Within ML-HSE06, a N monovacancy in K2Pd(CN)4 in P2_1/c (remark: further charges may be stable) is found to have a transition level above valence band (0/-1) of 3.9 eV. A Si atom occupying an O lattice site in BaSr2AlO4F in I4/mcm was studied in ML-HSE06 (remark: further charges may be stable), where its transition level above valence band (0/-1) equals 3.7 eV. Within ML-HSE06, Be on B's site in PrB2O4F in P32 (remark: further charges may be stable; 4f levels left out) is found to have a transition level above valence band (0/-1) of 1.0 eV. Within ML-DD-RSH-CAM, a F monovacancy in Cs6Sn2C2O7F4 in R-3c (remark: further charges may be stable) is found to have a transition level above valence band (0/-1) of 5.8 eV.